ML-HSE06 hybrid DFT predicts that amorphous Al54S25Mg17Ti4 oxide (remark: a learned potential made the glass) has a predicted band gap including tail states of 4.70 eV.
ML-r2SCAN meta-GGA predicts that Sn3TiZrBa3F20 (Cmcm) has a valence-band hole effective mass of 5.4 m_e.
ML-r²SCAN+rVV10 with HSE06 band edges predicts that I4/mcm TiSb2(101) on P213 FeSi(100) (remark: this method failed a lab check) has a barrier height ΦBn of 0.77 eV.
ML-r2SCAN meta-GGA gives a NiMo gate electrode on a-ZrO2 (remark: a learned potential made the glass) a work per unit area to separate the interface without relaxation of 2.48 J/m².
ML-r2SCAN meta-GGA gives amorphous Al0.56Hf0.34La0.1Ox (remark: a learned potential made the glass) a static relative permittivity εr of 14.0.
ML-r²SCAN+rVV10 predicts that tetragonal Ta2Si (112) grown on orthorhombic SrSi6N8 (100) (remark: this method failed a lab check) has a W_sep of 3.08 J/m².
ML-r2SCAN meta-GGA predicts that Mo3ZrLi2O12 (Pc) has a valence-band hole effective mass of 8.2 m_e.
ML-r2SCAN meta-GGA predicts that the (100) surface of Y2ZrBaP2S2 (P4/mmm) has a work function of 2.68 eV.